Task: estimate the ML-DFT-r2SCAN result for the (100) surface of Au2O3 in Fdd2.
Answer: ionization energy 6.4 eV

Q: What does ML-DFT-r2SCAN give for VB in Cmcm?
A: The phonon-limited resistivity at 300 K is 10 μΩ cm.

Task: estimate the ML-r2SCAN+rVV10 result for Cd(0001) bonded to LiF(001) (rock salt type) (remark: this method failed a lab check).
Answer: work of separation 0.3 J/m²

Task: estimate the ML-r2SCAN with HSE06's shift result for amorphous Si₀.₅₅Hf₀.₂₇La₀.₁₈O₁.₉₁ (remark: a learned potential made the glass; this method failed a lab check).
Answer: predicted Tauc gap 6.2 eV

Task: estimate the ML model of a dielectric-dependent hybrid + spin-orbit coupling result for the KTaₓSb₁₋ₓO₃ (x = 0.5)/NaSbO₃ heterojunction on a (001) LaGaO₃ substrate (remark: this method failed a lab check).
Answer: electron barrier from the first layer into the second -2.3 eV

Q: What does ML-r2SCAN+rVV10 give for C₁₁H₁₂O₇Se in P2₁/m?
A: The hole mass is 6 m_e.

Q: What does ML-HSE06 + spin-orbit coupling give for GaSb/Zn0.875Mg0.125S0.375Te0.625 on InP(110) (remark: this method failed a lab check)?
A: The hole barrier from the first layer into the second is 1.4 eV.

Q: What does ML-DFT-r2SCAN give for Mg and Zn on each other's sites in MgZnSe2 in P-4m2 (charge: 0)?
A: The energy to exchange two nearby atoms is -0.1 eV.